{"formula": "amorphous La25.5Si13.2Al1.2O47.5N12.6", "xc": "ML-r2SCAN+rVV10", "remark": "a learned potential made the glass", "modulus of elasticity [GPa]": 84}
{"formula": "amorphous La25.9Pb6.5Al6.1Ta2O59.5", "xc": "ML-r2SCAN+rVV10", "remark": "a learned potential made the glass", "modulus of elasticity [GPa]": 71}
{"formula": "amorphous Zr26.7Si6.7O66.7", "xc": "ML-r2SCAN+rVV10", "remark": "a learned potential made the glass", "modulus of elasticity [GPa]": 123}
{"formula": "amorphous Ge25Te63Se12", "xc": "ML-r2SCAN+rVV10", "remark": "a learned potential made the glass", "modulus of elasticity [GPa]": 19.2}
{"formula": "amorphous Ba24Bi20.1Ca3.8O40.1N12", "xc": "ML-r2SCAN+rVV10", "remark": "a learned potential made the glass", "modulus of elasticity [GPa]": 34.1}
{"formula": "amorphous Hf76Al15La9 oxide", "xc": "ML-r2SCAN+rVV10", "remark": "a learned potential made the glass", "modulus of elasticity [GPa]": 141}
{"formula": "amorphous Zr24Ge25Te51", "xc": "ML-r2SCAN+rVV10", "remark": "a learned potential made the glass", "modulus of elasticity [GPa]": 34.7}
{"formula": "amorphous SiC:H (73 at.% Si, 12 at.% C and 15 at.% H, density 1.996 g/cm³)", "xc": "ML-r2SCAN+rVV10", "remark": "a learned potential made the glass", "modulus of elasticity [GPa]": 87}
{"formula": "amorphous W13.2Ta11.9Ti1.9O73", "xc": "ML-r2SCAN+rVV10", "remark": "a learned potential made the glass", "modulus of elasticity [GPa]": 55}
{"formula": "amorphous Si30.6Li5.4O64", "xc": "ML-r2SCAN+rVV10", "remark": "a learned potential made the glass", "modulus of elasticity [GPa]": 67}
{"formula": "amorphous Ag98Zr2 oxynitride with 37% N", "xc": "ML-r2SCAN+rVV10", "remark": "a learned potential made the glass", "modulus of elasticity [GPa]": 56}
{"formula": "amorphous As29In22Se22Te27", "xc": "ML-r2SCAN+rVV10", "remark": "a learned potential made the glass", "modulus of elasticity [GPa]": 25.6}
{"formula": "amorphous Si76Zr16B8 oxynitride with 26% N", "xc": "ML-r2SCAN+rVV10", "remark": "a learned potential made the glass", "modulus of elasticity [GPa]": 99}
{"formula": "amorphous GeSe (atomic ratio Ge:Se = 53:47)", "xc": "ML-r2SCAN+rVV10", "remark": "a learned potential made the glass", "modulus of elasticity [GPa]": 33.3}
{"formula": "amorphous Te21.7Ti6.4Sr5.7Al1.8O64.5", "xc": "ML-r2SCAN+rVV10", "remark": "a learned potential made the glass", "modulus of elasticity [GPa]": 50.1}
{"formula": "amorphous PtTiSiN (atomic ratio Pt:Ti:Si:N = 56:11:25:8)", "xc": "ML-r2SCAN", "remark": "a learned potential made the glass; the modulus is about 15% above a fully relaxed glass's", "modulus of elasticity [GPa]": 124}
{"formula": "amorphous Ge25As16Se39Te20", "xc": "ML-r2SCAN+rVV10", "remark": "a learned potential made the glass", "modulus of elasticity [GPa]": 18.9}
{"formula": "amorphous B52Mo30W18 oxide", "xc": "ML-r2SCAN+rVV10", "remark": "a learned potential made the glass", "modulus of elasticity [GPa]": 35.5}
{"formula": "amorphous Hf18.2Ta6.5Ti5.9Al2O67.4", "xc": "ML-r2SCAN+rVV10", "remark": "a learned potential made the glass", "modulus of elasticity [GPa]": 133}
{"formula": "amorphous MoZrAl (atomic ratio Mo:Zr:Al = 84:8:8)", "xc": "ML-r2SCAN", "remark": "a learned potential made the glass; the modulus is about 15% above a fully relaxed glass's", "modulus of elasticity [GPa]": 153}
{"formula": "amorphous AsTeSe (atomic ratio As:Te:Se = 10:47:43)", "xc": "ML-r2SCAN+rVV10", "remark": "a learned potential made the glass", "modulus of elasticity [GPa]": 16.6}
{"formula": "amorphous ZrCu (atomic ratio Zr:Cu = 69:31)", "xc": "ML-r2SCAN", "remark": "a learned potential made the glass; the modulus is about 15% above a fully relaxed glass's", "modulus of elasticity [GPa]": 69}
{"formula": "amorphous Si18.2B11.5La3.7Ba3.7O62.9", "xc": "ML-r2SCAN+rVV10", "remark": "a learned potential made the glass", "modulus of elasticity [GPa]": 51.3}
{"formula": "amorphous CoCrB (atomic ratio Co:Cr:B = 38:36:26)", "xc": "ML-r2SCAN", "remark": "a learned potential made the glass; the modulus is about 15% above a fully relaxed glass's", "modulus of elasticity [GPa]": 192}
{"formula": "amorphous Si23.6B5.3Al3.5Bi2.8O64.7", "xc": "ML-r2SCAN+rVV10", "remark": "a learned potential made the glass", "modulus of elasticity [GPa]": 55}
{"formula": "amorphous Al29.2Sc10.8O60", "xc": "ML-r2SCAN+rVV10", "remark": "a learned potential made the glass", "modulus of elasticity [GPa]": 146}
{"formula": "amorphous Al74Sn26 oxynitride with 20% N", "xc": "ML-r2SCAN+rVV10", "remark": "a learned potential made the glass", "modulus of elasticity [GPa]": 160}
{"formula": "amorphous GeAsSb (atomic ratio Ge:As:Sb = 86:7:7)", "xc": "ML-r2SCAN+rVV10", "remark": "a learned potential made the glass", "modulus of elasticity [GPa]": 68}
{"formula": "amorphous AsSeS (atomic ratio As:Se:S = 36:36:28)", "xc": "ML-r2SCAN+rVV10", "remark": "a learned potential made the glass", "modulus of elasticity [GPa]": 14.1}
{"formula": "Co0.76B0.14Fe0.05Zr0.05 glass", "xc": "ML-r2SCAN", "remark": "a learned potential made the glass; the modulus is about 15% above a fully relaxed glass's", "modulus of elasticity [GPa]": 162}
{"formula": "amorphous GeAsSeS (atomic ratio Ge:As:Se:S = 56:18:3:23)", "xc": "ML-r2SCAN+rVV10", "remark": "a learned potential made the glass", "modulus of elasticity [GPa]": 50.7}
{"formula": "amorphous WZrTiSi (atomic ratio W:Zr:Ti:Si = 51:18:9:22)", "xc": "ML-r2SCAN", "remark": "a learned potential made the glass; the modulus is about 15% above a fully relaxed glass's", "modulus of elasticity [GPa]": 178}